# Properties predicted by machine learning for possibly hypothetical materials (not first-principles results)

Calculations on glassy Ta0.51Ca0.49O1.76 with ML-r2SCAN meta-GGA (remark: a learned potential made the glass) yield a static k value of 15.3.
With ML-r2SCAN meta-GGA, we obtain for glassy lanthanum calcium silicon oxynitride (Ca/(La+Ca+Si) = 0.28, Si/(La+Ca+Si) = 0.05, N/(N+O) = 0.4) (remark: a learned potential made the glass) a static k value of 25.0.
With ML-r2SCAN meta-GGA, we obtain for amorphous Fe85Bi10Hf5 oxynitride with 50% N (remark: a learned potential made the glass) a static k value of 19.5.
With ML-r2SCAN meta-GGA, we obtain for amorphous Si78Pt12Cr10 oxynitride with 20% N (remark: a learned potential made the glass) a static k value of 5.95.
With ML-r2SCAN meta-GGA, we obtain for amorphous La63Nb33Hf4 oxide (remark: a learned potential made the glass) a static k value of 23.7.
With ML-r2SCAN meta-GGA, we obtain for amorphous Zn49Al22Sn21Ni8 oxide (remark: a learned potential made the glass) a static k value of 12.6.
Calculations on amorphous Al29Hf26Sc26Si19 oxide with ML-r2SCAN meta-GGA (remark: a learned potential made the glass) yield a static k value of 12.5.
Calculations on glassy Si0.74P0.21Ge0.05O2.1 with ML-r2SCAN meta-GGA (remark: a learned potential made the glass) yield a static k value of 4.08.
Calculations on glassy Ti0.67Nb0.22Si0.11O2.11 with ML-r2SCAN meta-GGA (remark: a learned potential made the glass) yield a static k value of 24.0.
Calculations on glassy Si0.54Hf0.25W0.21O2.21 with ML-r2SCAN meta-GGA (remark: a learned potential made the glass) yield a static k value of 6.83.
Calculations on glassy aluminum silicon oxynitride (Si/(Al+Si) = 0.36, N/(N+O) = 0.42) with ML-r2SCAN meta-GGA (remark: a learned potential made the glass) yield a static k value of 8.5.
With ML-r2SCAN meta-GGA, we obtain for glassy Ge0.1As0.13Sb0.17S0.6 (remark: a learned potential made the glass) a static k value of 11.1.
Calculations on glassy Si0.64Ca0.36O1.64 with ML-r2SCAN meta-GGA (remark: a learned potential made the glass) yield a static k value of 7.19.
Calculations on glassy zirconium lanthanum oxynitride (La/(Zr+La) = 0.13, N/(N+O) = 0.2) with ML-r2SCAN meta-GGA (remark: a learned potential made the glass) yield a static k value of 26.6.
With ML-r2SCAN meta-GGA, we obtain for glassy Sb0.51Se0.16S0.33 (remark: a learned potential made the glass) a static k value of 26.2.
With ML-r2SCAN meta-GGA, we obtain for glassy Ga0.26Nb0.1Se0.34S0.3 (remark: a learned potential made the glass) a static k value of 12.4.
Calculations on glassy Si0.45Sr0.4Al0.15O1.52 with ML-r2SCAN meta-GGA (remark: a learned potential made the glass) yield a static k value of 8.6.
Calculations on amorphous S49Ba35Na16 oxynitride with 50% N with ML-r2SCAN meta-GGA (remark: a learned potential made the glass) yield a static k value of 11.4.
With ML-r2SCAN meta-GGA, we obtain for amorphous Si31Sr27Ti23Al19 oxide (remark: a learned potential made the glass) a static k value of 10.2.
With ML-r2SCAN meta-GGA, we obtain for amorphous Hf59Sr34Y7 oxynitride with 7% N (remark: a learned potential made the glass) a static k value of 16.3.
With ML-r2SCAN meta-GGA, we obtain for amorphous Hf92Al5N3 oxynitride with 5% N (remark: a learned potential made the glass) a static k value of 19.3.
With ML-r2SCAN meta-GGA, we obtain for glassy B0.69Nb0.16Si0.15O1.73 (remark: a learned potential made the glass) a static k value of 5.34.
Calculations on amorphous Si71Co15Sr8Ti6 oxide with ML-r2SCAN meta-GGA (remark: a learned potential made the glass) yield a static k value of 5.81.
With ML-r2SCAN meta-GGA, we obtain for glassy Ba0.73Y0.16Ti0.11O1.19 (remark: a learned potential made the glass) a static k value of 17.2.
Calculations on glassy Sn0.47Zn0.37Ga0.16O1.55 with ML-r2SCAN meta-GGA (remark: a learned potential made the glass) yield a static k value of 14.2.
With ML-r2SCAN meta-GGA, we obtain for glassy Ge0.41As0.09Sb0.1Se0.4 (remark: a learned potential made the glass) a static k value of 21.1.
Calculations on glassy hafnium aluminum oxynitride (Al/(Hf+Al) = 0.31, N/(N+O) = 0.08) with ML-r2SCAN meta-GGA (remark: a learned potential made the glass) yield a static k value of 16.9.
Calculations on glassy Ge0.26P0.07Te0.12S0.55 with ML-r2SCAN meta-GGA (remark: a learned potential made the glass) yield a static k value of 7.9.
With ML-r2SCAN meta-GGA, we obtain for glassy Hf0.37Se0.14S0.49 (remark: a learned potential made the glass) a static k value of 18.3.
Calculations on glassy Zr0.59Si0.35Ti0.06O2 with ML-r2SCAN meta-GGA (remark: a learned potential made the glass) yield a static k value of 14.1.
With ML-r2SCAN meta-GGA, we obtain for amorphous Ti51C28Ta16Si5 oxide (remark: a learned potential made the glass) a static k value of 16.5.
Calculations on glassy hafnium aluminum boron oxynitride (Al/(Hf+Al+B) = 0.2, B/(Hf+Al+B) = 0.17, N/(N+O) = 0.24) with ML-r2SCAN meta-GGA (remark: a learned potential made the glass) yield a static k value of 16.6.